Estimates for ideal, clean interfaces

* P63/mmc RhTe(10-10) on Pm-3m KZnF3(110): surrogate r2SCAN+rVV10 (remark: this method failed a lab check: work of separation) interface separation energy 0.39 J/m²
* NaCl(110) covered by Os(0001): surrogate r2SCAN+rVV10 (remark: this method failed a lab check: a work of adhesion's change between two substrates) work of interfacial separation per unit area 0.61 J/m²
* cubic La<sub>2</sub>O<sub>3</sub>(110)/cubic GeTe(110) stack: surrogate r2SCAN+rVV10 interface separation energy 0.79 J/m²
* cubic MgCu<sub>2</sub>(100)/monoclinic TiS<sub>3</sub>(001) stack: surrogate r2SCAN+rVV10 (remark: this method failed a lab check: work of separation) interface separation energy 1.21 J/m²
* P-3m1 SiTe2(01-11) on F-43m CdTe(110): surrogate r2SCAN+rVV10 (remark: this method failed a lab check: work of separation) interface separation energy 0.18 J/m²
* Fm-3m Co2FeAl(111) on P4/nmm ZrSiS(001): surrogate r2SCAN+rVV10 interface separation energy 1.86 J/m²
* orthorhombic TiGe<sub>2</sub>(111)/tetragonal In(101) stack: surrogate r2SCAN+rVV10 interface separation energy 1.08 J/m²
* hexagonal Zn(0001)/tetragonal Ni<sub>3</sub>P(100) stack: surrogate r2SCAN+rVV10 interface separation energy 2.46 J/m²
* Pna21 BiInO3(100) on Fd-3m CoAl2O4(110): surrogate r2SCAN+rVV10 interface separation energy 2.67 J/m²
* C2/m Ni3Sn4(20-1) on Fm-3m Cu(100): surrogate r2SCAN+rVV10 interface separation energy 2.49 J/m²
* GaSe(0001) [P-6m2]/rhombohedral BiI<sub>3</sub>(0001) stack: surrogate r2SCAN+rVV10 interface separation energy 0.2 J/m²
* tetragonal AgGaTe<sub>2</sub>(101)/cubic TmNiSb(110) stack: surrogate r2SCAN+rVV10 interface separation energy 1.32 J/m²
* orthorhombic PbCl<sub>2</sub>(001)/tetragonal KInTe<sub>2</sub>(100) stack: surrogate r2SCAN+rVV10 interface separation energy 0.4 J/m²
* cubic YSb(100)/tetragonal MnGa(001) stack: surrogate r2SCAN+rVV10 interface separation energy 2.05 J/m²
* cubic Ca<sub>3</sub>PN(110)/orthorhombic BaSiN<sub>2</sub>(010) stack: surrogate r2SCAN+rVV10 interface separation energy 0.84 J/m²
* Cmcm Pd3Te2(110) on Pmn21 Cu2CdSiSe4(010): surrogate r2SCAN+rVV10 (remark: this method failed a lab check: work of separation) interface separation energy 0.73 J/m²